Surrogate-model predictions

tetragonal zirconium silicon sulfide (001)/cubic Laves phase YNi₂(111) stack
functional: ML-predicted r2SCAN+rVV10
work of separation per unit area: 2.2 J m⁻²

Pd(111) on InTaO4(010) (wolframite structure)
functional: ML-predicted r2SCAN+rVV10
remark: this method failed a lab check: a work of adhesion's change between two substrates
interface separation energy: 1.4 J m⁻²

P63/mmc Ti2AlC(0001) on P-3m1 CaMg2N2(0001)
functional: ML-predicted r2SCAN+rVV10
remark: this method failed a lab check: work of separation
work of separation per unit area: 1.3 J m⁻²

Zr(0001) on Ti-ended Ti5Si3(0001) (Mn5Si3 structure)
functional: ML-predicted r2SCAN+rVV10
remark: this method has passed no lab check, and failed one on pairs that react
interface separation energy: 3.3 J m⁻²

Cu3Au-type NbIr₃(111)/cubic LaPt₂(111) stack
functional: ML-predicted r2SCAN+rVV10
work of separation per unit area: 3.8 J m⁻²

Mg(0001) on LaAlO3(10−10) (rhombohedral perovskite structure)
functional: ML-predicted r2SCAN+rVV10
remark: this method failed a lab check: a work of adhesion's change between two substrates
interface separation energy: 0.9 J m⁻²

orthorhombic strontium zinc oxide (001)/tetragonal bismuth oxytelluride (112) stack
functional: ML-predicted r2SCAN+rVV10
work of separation per unit area: 1.3 J m⁻²

rhombohedral sodium bifluoride (011̄2)/cubic cesium lead fluoride (110) stack
functional: ML-predicted r2SCAN+rVV10
work of separation per unit area: 0.4 J m⁻²